{"formula": "monoclinic TlPbYBr₆", "sg": "P2", "xc": "ML-r²SCAN shifted to the HSE06 gap + SOC", "refractive index at long wavelengths": 2.0}
{"formula": "InOOH-type ScO(OH)", "xc": "ML-r²SCAN+U shifted to the HSE06 gap", "refractive index at long wavelengths": 1.9}